Estimates, from a fitted model

# ML-estimated elastic constant C12 [GPa]; ML-estimated mean atomic volume [Å³]
MgAsCl4F7: 7.6 18.7
Mn2.43Fe0.4465Co0.0235Ca0.12Ga1.98Si3O12 (Ia-3d): 111 10.2
ordered K0.5Rb0.5Br: 6.0 39
AlAu: 107 16.9
Be0.2Sr0.8: 11.3 45
KSrF3 (Pm-3m): 21.0 19.0
NdGaCl6: 13.9 27
Pt5Sn3: 130 18.2
Hf(TeO4)2: 75 12.0
VBr: 20.1 22
ordered Cs0.5K0.5Cl (Fm-3m): 7.5 35
ordered Sn1.5Si1.5AlO6: 69 12.5
PbMg0.14Nb0.86O3: 70 13.7
Ca2Nd2Ni2O7: 85 12.7
ordered RbBr0.6Cl0.4: 6.5 39
Ag1.8S0.2Se0.8: 51 20
Sr(ClO3)2: 18.0 15.4
Ti0.94Sn0.06O2: 164 10.7
Zr8CuSn3: 79 22
Cs10CaY3F21: 17.4 23
Sr0.25Eu0.75F2: 46.8 15.9
Yb3ZrIn2: 32.7 27
Mn0.98Co0.01Cd0.01Te0.6Si0.4O3: 53 13.4
Mo3Er7: 46.9 25
Cs0.2K0.8Cl: 7.3 33
Cd2P2PbO8: 52 13.2
AlS: 31.4 21
Sr0.37Zn0.37Fe0.18Mg0.08Al1.99O4: 105 12.6
Rb2SeBr6 (Fm-3m): 11.9 32
Ba2CeSi3H2N7: 61 13.5
Eu2Ta3S18Sc3Ge2: 31.8 22
EuAsSe4: 16.7 27